Estimated by a model fitted to DFT

{"formula": "Ti₃B₄ (001) grown on TaRu (111)", "xc": "ML-r²SCAN+rVV10", "work of separation [J/m²]": 4.16}
{"formula": "P42/mnm MgF2(110) on P63/mmc Zr2N2S(0001)", "xc": "ML-r²SCAN+rVV10", "work of separation [J/m²]": 0.71}
{"formula": "yttrium monoselenide (100) grown on MgPd (110)", "xc": "ML-r²SCAN+rVV10", "work of separation [J/m²]": 1.26}
{"formula": "silicon nitride (10−10) (β-silicon nitride structure) with a lead (001) overlayer", "xc": "ML-r²SCAN+rVV10", "remark": "this method failed its lab check", "work of separation [J/m²]": 0.62}
{"formula": "Zr₃Si (110) grown on cobalt digermanide (201)", "xc": "ML-r²SCAN+rVV10", "work of separation [J/m²]": 3.99}
{"formula": "niobium disilicide (11−21) (C40 type) with a CuZn (110) overlayer", "xc": "ML-r²SCAN+rVV10", "remark": "this method has passed no lab check, and failed one on pairs that react", "work of separation [J/m²]": 2.81}
{"formula": "P-3m1 ZrTe2(0001) on P6/mmm ScB2(11-20)", "xc": "ML-r²SCAN+rVV10", "work of separation [J/m²]": 1.09}
{"formula": "Imm2 Cu2GeTe3(010) on P63/mmc AgAlO2(10-10)", "xc": "ML-r²SCAN+rVV10", "remark": "this method failed a lab check: work of separation", "work of separation [J/m²]": 0.47}
{"formula": "R-3m RbHoSe2(10-14) on F-43m AlSb(110)", "xc": "ML-r²SCAN+rVV10", "work of separation [J/m²]": 0.54}
{"formula": "Ge₂ON₂ (010) grown on K₂Pt (111)", "xc": "ML-r²SCAN+rVV10", "work of separation [J/m²]": 1.39}
{"formula": "P63/mmc Ta2AlC(0001) on P4mm BaTiO3(110)", "xc": "ML-r²SCAN+rVV10", "remark": "this method failed a lab check: work of separation", "work of separation [J/m²]": 2.24}
{"formula": "P63/mmc PdTe(10-10) on Pm-3m FeRh(111)", "xc": "ML-r²SCAN+rVV10", "work of separation [J/m²]": 2.45}
{"formula": "C2/c Cu6Sn5(110) on P63/mmc Co(0001)", "xc": "ML-r²SCAN+rVV10", "work of separation [J/m²]": 2.64}
{"formula": "strontium orthotitanate (001) grown on thorium tetrachloride (001)", "xc": "ML-r²SCAN+rVV10", "work of separation [J/m²]": 0.89}
{"formula": "cubic tantalum nitride (100) grown on zirconium germanate (001)", "xc": "ML-r²SCAN+rVV10", "remark": "this method failed a lab check: work of separation", "work of separation [J/m²]": 1.84}
{"formula": "LaZn (100) grown on barium stannate (100)", "xc": "ML-r²SCAN+rVV10", "remark": "this method failed a lab check: work of separation", "work of separation [J/m²]": 3.4}